These calculated values have been blurred a little, so none is exact

Formula & Space group & Case & Theory & Remark & Result \\
\hline
low quartz (silicon dioxide) & - & Mg substituting for Si neighboring Mg substituting for Si & approximate HSE06 & Mg_Si–Mg_Si can rearrange into a lower defect & binding energy of the complex for (Mg(Si)–Mg(Si))²⁻ from Mg(Si)⁻ + Mg(Si)⁻ (positive means attraction) 0.73 eV \\
diamond cubic silicon & No. 227 & Te at a substitutional site neighboring Ge at a substitutional site & approximate HSE06 & - & binding energy of the complex for (Ge(Si)–Te(Si))⁺ from Ge(Si)⁰ + Te(Si)⁺ (positive means attraction) -0.39 eV \\
4H-silicon carbide & - & interstitial O atom neighboring Al substituting for Si & approximate HSE06 & - & binding energy of the complex for (Al(Si)–Oᵢ)⁰ from Al(Si)⁻ + Oᵢ⁺ (positive means attraction) 1.53 eV \\
monoclinic hafnia & - & interstitial H atom neighboring a Hf vacancy & approximate HSE06 & the host may rearrange around v_Hf–H_i(0); the host may rearrange around v_Hf(-1) & binding energy of the complex for (V(Hf)–Hᵢ)⁰ from V(Hf)⁻ + Hᵢ⁺ (positive means attraction) 1.9 eV \\
alpha-gallium(III) nitride & - & F substituting for N neighboring Be substituting for Ga & approximate HSE06 & - & binding energy of the complex for neutral defects (positive means attraction) 3.75 eV \\
monoclinic ordered Hf₀.₅Zr₀.₅O₂ & No. 7 & La substituting for Hf neighboring Al substituting for Zr, alloy with ordered site occupancy & approximate HSE06 & the host may rearrange around Al_Zr–La_Hf(+2); the host may rearrange around Al_Zr(+1); the host may rearrange around La_Hf(+1) & binding energy of the complex for (Al(Zr)–La(Hf))²⁺ from Al(Zr)⁺ + La(Hf)⁺ (positive means attraction) 1.92 eV \\
sapphire (aluminum oxide) & - & Hf substituting for Al neighboring C substituting for O & approximate HSE06 & - & binding energy of the complex for neutral defects (positive means attraction) 3.94 eV \\
β-Ga2O3 & C2/m & Al on Ga's site next to interstitial O & approximate HSE06 & the host may rearrange around Al_Ga–O_i(+2) & binding energy of the complex for (Al(Ga)–Oᵢ)²⁺ from Al(Ga)⁰ + Oᵢ⁺ + h⁺ (positive means attraction) 0.31 eV \\